Approximate values: calculated results with some random noise added.

For magnesium substituting for germanium in quartz-type germanium dioxide (remark: the host may rearrange around Mg_Ge(0); the host may rearrange around Mg_Ge(+1)), the (+1/0) charge transition level above the VBM expected from approximate PBE0 is about 1.15 eV.
Our approximate HSE06 estimate of the (0/-1) charge transition level above the VBM for O on F's site in CaF2 (Fm-3m) is 4.3 eV.
In this work, the (+3/+2) charge transition level above the VBM for aluminum substituting for magnesium paired with an oxygen-site vacancy in rock-salt magnesium oxide at the approximate PBE0 level is about 2.75 eV.
Result for Ca on Hf's site next to N on O's site in monoclinic HfO2 (P21/c), approximate r²SCAN level, (+3/+2) charge transition level above the VBM: 0.9 eV.
Next is fluorine substituting for oxygen paired with nitrogen substituting for oxygen in monoclinic gallium oxide (remark: F_O–N_O(+4) may not be converged), where approximate PBE0 puts the (+4/+2) charge transition level above the VBM at 0.33 eV.
[approximate r²SCAN] The (-4/-5) charge transition level above the VBM for tungsten substituting for hafnium paired with yttrium substituting for hafnium in ordered Hf₀.₅Zr₀.₅O₂ (Pc, #7, modeled as an ordered alloy) (remark: some electrons of W_Hf–Y_Hf(-4) may be the host's own; some electrons of W_Hf–Y_Hf(-5) may be the host's own; W_Hf–Y_Hf(-5) may not be converged) is about 4.46 eV.
For arsenic on a lattice site paired with phosphorus on a lattice site in diamond-cubic germanium (Fd-3m, #227), the (+2/+1) charge transition level above the VBM expected from approximate HSE06 is about 0.5 eV.
Method: approximate r²SCAN; property: (+1/0) charge transition level above the VBM; structure: Cl on O's site next to Zn on Ga's site in β-Ga2O3 (C2/m); value: 0.13 eV.
